Surrogate-model predictions

| compound | case | method | result |
|---|---|---|---|
| m-ZrO2 | Cl occupying one O site in the first coordination shell of the Si_O substitutional defect | estimated HSE06 | energy lowering upon pairing, Cl_O(+1) + Si_O(0) → Cl_O–Si_O(+1) 0.63 eV |
| MgO | interstitial Pt atoms with charge 0, rock-salt | estimated r2SCAN | migration barrier 0.87 eV |
| cubic BN | nearest-neighbor pair of potassium substituting for boron and substitutional arsenic on the nitrogen sublattice | ML-estimated HSE06 | stabilization energy of the pair in As_N(0) + K_B(+1) → As_N–K_B(+1) 2.83 eV |
| wurtzite AlN | substitutional Mn on the Al site paired with a single Lu atom replacing Al at nearest-neighbour distance | ML-estimated HSE06 | binding energy (positive if they attract) (Lu_Al(0) + Mn_Al(-1) → Lu_Al–Mn_Al(-1)) 0.08 eV |